{"compound": "NPtCu", "space_group": "P-62m", "method": "ML-r2SCAN", "Js [T]": 0.01}
{"compound": "indium phosphide/CdMgS (Cd content 56.25%) heterojunction on InAs₀.₅P₀.₅(001)", "method": "ML-HSE06 with spin–orbit coupling", "predicted band gap Eg of InP [eV]": 1.2}
{"compound": "hexagonal Mg₁₄ZrTi₃Tc", "space_group": "P-6m2", "method": "ML-r2SCAN", "reflectivity for light of wavelength 633 nm [%]": 65}
{"compound": "tetragonal HfNiRh₂", "space_group": "P4/mmm", "method": "ML-r2SCAN", "lowest plasmon energy [eV]": 11}